Q: What does ML-r2SCAN give for Pd5Zn4Al (P4/mmm, #123)?
A: The bulk elastic modulus is 162 GPa.

Task: estimate the ML-r2SCAN result for a neutral Pd vacancy in LaAg2Pd (Fm-3m) (Pd-rich).
Answer: E_form 1.15 eV

Q: What does ML-r2SCAN give for a film of crystalline Ni3Ir on amorphous Al2O3 (remark: a learned potential made the glass; this method failed a lab check)?
A: The effective metal work function is 4.99 eV.

Task: estimate the ML-r2SCAN with HSE06's shift result for amorphous Al46La32Si13Hf9 oxynitride with 7% N (remark: a learned potential made the glass; this method failed a lab check).
Answer: estimated Tauc gap 5.20 eV

Q: What does ML-r2SCAN+rVV10 give for C16H12N2BiO5 (P-1, #2)?
A: The electron effective mass is 6.5 m_0.

Q: What does ML-r2SCAN give for Ce6Cu5SiBi3S18 (P21/c, #14)?
A: The hole mass is 22.4 m_0.

Q: What does ML-RPBE give for a (113)-oriented Nd5Sb4Te surface (P4/mmm, #123)?
A: The energy of nitrogen adsorption with the revised Perdew–Burke–Ernzerhof (RPBE) functional is 0.57 eV.

Task: estimate the ML model of the study of a defect (r2SCAN, against HSE06's band edges) result for Si on V's site in YVO4 (I41/a) (remark: further charges may be stable).
Answer: defect formation energy at mid-gap under the most favorable growth conditions 0.45 eV

Q: What does an ML model of an optimally tuned hybrid with spin-orbit coupling give for K2ZnMo2O8 (P-3m1, #164)?
A: The estimated energy gap is 7.16 eV.

Task: estimate the ML-r2SCAN+rVV10 result for monolayer MoSe2 on TaN(110).
Answer: Wad (unrelaxed) 1.43 J m-2

Q: What does ML-r2SCAN give for FeF3 (iron(III) fluoride) (Cmcm, #63)?
A: The average linear thermal expansion coefficient at 300 K is 19.0 ppm/°C.

Q: What does ML-HSE06+SOC give for the interface of Hg0.6875Zn0.1875Cd0.125Te with CdTe on CdTe(110) (remark: this method failed a lab check)?
A: The valence band offset ΔEv (positive if lower in CdTe) is 0.35 eV.